{"compound": "Cu(110)/1L WSSe (S side down)", "method": "ML-r2SCAN+rVV10", "unrelaxed work of separation W_sep [J m⁻²]": 1.00}
{"compound": "monolayer BiOBr on CoSi2(110)", "method": "ML-r2SCAN+rVV10", "unrelaxed work of separation W_sep [J m⁻²]": 0.29}
{"compound": "NbSe2/1L MoSi2N4", "method": "ML-r2SCAN+rVV10", "unrelaxed work of separation W_sep [J m⁻²]": 0.30}
{"compound": "Cd(10-10)/1L BiOCl", "method": "ML-r2SCAN+rVV10", "unrelaxed work of separation W_sep [J m⁻²]": 0.27}
{"compound": "AuAl2(111)/1L PdS2", "method": "ML-r2SCAN+rVV10", "unrelaxed work of separation W_sep [J m⁻²]": 1.42}
{"compound": "Sb(0001)/1L Sb2Te3", "method": "ML-r2SCAN+rVV10", "unrelaxed work of separation W_sep [J m⁻²]": 0.32}
{"compound": "RuAl(110)/1L PbI2", "method": "ML-r2SCAN+rVV10", "unrelaxed work of separation W_sep [J m⁻²]": 1.23}
{"compound": "TiTe2/1L BiOCl", "method": "ML-r2SCAN+rVV10", "unrelaxed work of separation W_sep [J m⁻²]": 0.22}
{"compound": "Cd(0001)/1L PtTe2", "method": "ML-r2SCAN+rVV10", "unrelaxed work of separation W_sep [J m⁻²]": 0.57}
{"compound": "VSe2/1L PtSe2", "method": "ML-r2SCAN+rVV10", "unrelaxed work of separation W_sep [J m⁻²]": 0.30}
{"compound": "In(101)/1L MoSSe (Se side down)", "method": "ML-r2SCAN+rVV10", "unrelaxed work of separation W_sep [J m⁻²]": 0.44}
{"compound": "ZrC(100)/1L HfS2", "method": "ML-r2SCAN+rVV10", "unrelaxed work of separation W_sep [J m⁻²]": 0.76}
{"compound": "Td-WTe2/1L arsenene", "method": "ML-r2SCAN+rVV10", "unrelaxed work of separation W_sep [J m⁻²]": 0.26}
{"compound": "RuAl(110)/1L SnO", "method": "ML-r2SCAN+rVV10", "unrelaxed work of separation W_sep [J m⁻²]": 2.01}
{"compound": "Ti(10-10)/1L WSe2", "method": "ML-r2SCAN+rVV10", "unrelaxed work of separation W_sep [J m⁻²]": 1.86}
{"compound": "As(01-12)/1L GaTe", "method": "ML-r2SCAN+rVV10", "unrelaxed work of separation W_sep [J m⁻²]": 0.28}
{"compound": "monolayer WSSe (S side down) on Ti2CCl2", "method": "ML-r2SCAN+rVV10", "unrelaxed work of separation W_sep [J m⁻²]": 0.29}
{"compound": "Ni(111)/1L MoSi2N4", "method": "ML-r2SCAN+rVV10", "unrelaxed work of separation W_sep [J m⁻²]": 0.52}
{"compound": "Mg(10-10)/1L antimonene", "method": "ML-r2SCAN+rVV10", "unrelaxed work of separation W_sep [J m⁻²]": 0.63}
{"compound": "ZrSiSe/1L GaS", "method": "ML-r2SCAN+rVV10", "unrelaxed work of separation W_sep [J m⁻²]": 0.25}
{"compound": "Zn(0001)/1L PtSe2", "method": "ML-r2SCAN+rVV10", "unrelaxed work of separation W_sep [J m⁻²]": 0.57}
{"compound": "monolayer MoSe2 on Cu(100)", "method": "ML-r2SCAN+rVV10", "unrelaxed work of separation W_sep [J m⁻²]": 0.99}
{"compound": "Y(0001)/1L h-BN", "method": "ML-r2SCAN+rVV10", "unrelaxed work of separation W_sep [J m⁻²]": 1.12}
{"compound": "monolayer GaTe on Pb(100)", "method": "ML-r2SCAN+rVV10", "unrelaxed work of separation W_sep [J m⁻²]": 0.28}